Estimates, from a fitted model

# ML-estimated lattice contribution to the thermal conductivity [W/(m K)]; ML-estimated enthalpy of formation [eV/atom]
AlPdYb = 4.03 -0.83
SmCo0.78Bi2.02Ge0.06 = 1.45 -0.53
As2Ca2Mg = 2.31 -1.19
Cu0.6Tl0.4InTe2 = 0.87 -0.35
RuSn0.5Sb2N0.5 = 2.21 -0.13
RuGe0.46Sb2Te0.54 = 1.95 -0.26
Er3TmAs2Au10 = 1.10 -0.73
Sb2Se = 0.96 -0.15
BiCsGeTe4 = 0.371 -0.42
P7Re3 = 19.5 -0.47
BiCe4Co4 = 3.16 -0.42
Co2S3Se2W = 5.3 -0.52
PrTe0.0285Sc0.9215Sb = 3.90 -1.07
AsLi6Sn = 1.56 -0.54
SbSnTe3 = 0.57 -0.19
Cr3Cu9P7Sm2 = 2.54 -0.55